Learned estimates of DFT results for known or invented materials:

We ran ML-r2SCAN on the (101) surface of LaZn2AsN4 (I-42m) (from the bulk band edges) and found that its ionization energy is 3.13 eV.